Crystal & Functional & Remark & Unrelaxed work of separation [J/m2] \\
\hline
Zn$_{3}$Pt/a-HfO$_{2}$ interface & ML-r2SCAN & a learned potential made the glass & 1.22 \\
Ba$_{3}$Au/a-HfO$_{2}$ interface, interfacial oxygen 7 nm⁻² & ML-r2SCAN & a learned potential made the glass & 2.84 \\
largely disordered Ag$_{3}$Ru/a-Al$_{2}$O$_{3}$ interface, interfacial oxygen 4.5 nm⁻² & ML-r2SCAN & a learned potential made the glass & 2.29 \\
Ga$_{3}$Co/a-HfO$_{2}$ interface, interfacial oxygen 4.5 nm⁻² & ML-r2SCAN & a learned potential made the glass & 2.42 \\
crystalline Pt$_{3}$MoN$_{4}$/a-HfO$_{2}$ interface & ML-r2SCAN & a learned potential made the glass & 2.00 \\
largely disordered Au$_{3}$Lu/a-Al$_{2}$O$_{3}$ interface & ML-r2SCAN & a learned potential made the glass & 2.11 \\
Hf$_{3}$Co/a-HfSiO$_{4}$ interface & ML-r2SCAN & a learned potential made the glass & 2.86 \\
crystalline Al$_{3}$Hf/a-Al$_{2}$O$_{3}$ interface, interfacial oxygen 7 nm⁻² & ML-r2SCAN & a learned potential made the glass & 2.37 \\
crystalline Pt$_{3}$W/a-HfSiO$_{4}$ interface & ML-r2SCAN & a learned potential made the glass & 1.36 \\
Ta$_{3}$Ba/a-Al$_{2}$O$_{3}$ interface & ML-r2SCAN & a learned potential made the glass & 1.88 \\
largely disordered AlHf/a-ZrO$_{2}$ interface & ML-r2SCAN & a learned potential made the glass & 3.65 \\
crystalline MoNbC$_{2}$/a-ZrO$_{2}$ interface, interfacial oxygen 7 nm⁻² & ML-r2SCAN & a learned potential made the glass & 2.67 \\
Sc$_{3}$Nb/a-SiO$_{2}$ interface & ML-r2SCAN & a learned potential made the glass & 3.86 \\
Ir$_{3}$Nb/a-HfSiO$_{4}$ interface & ML-r2SCAN & a learned potential made the glass & 1.44 \\
Mo$_{3}$Ta/a-ZrO$_{2}$ interface, interfacial oxygen 7 nm⁻² & ML-r2SCAN & a learned potential made the glass & 2.98 \\
InPt on amorphous ZrO2 with 2 O/nm² between them & ML-r2SCAN & a learned potential made the glass & 2.11 \\
Pt$_{3}$Tc/a-HfSiO$_{4}$ interface & ML-r2SCAN & a learned potential made the glass & 1.02 \\
Ru3Be on amorphous HfO2 & ML-r2SCAN & a learned potential made the glass & 2.51 \\
Ga/a-Al$_{2}$O$_{3}$ interface, interfacial oxygen 4.5 nm⁻² & ML-r2SCAN & a learned potential made the glass & 2.29 \\
Re3W on amorphous Al2O3 & ML-r2SCAN & a learned potential made the glass & 2.39 \\
crystalline WZr/a-HfSiO$_{4}$ interface & ML-r2SCAN & a learned potential made the glass & 2.81 \\
crystalline TaPtN2 on amorphous HfO2 & ML-r2SCAN & a learned potential made the glass & 1.65 \\
Y3Ir on amorphous Al2O3 & ML-r2SCAN & a learned potential made the glass & 3.21 \\
Mg$_{3}$Sn/a-ZrO$_{2}$ interface & ML-r2SCAN & a learned potential made the glass & 1.93 \\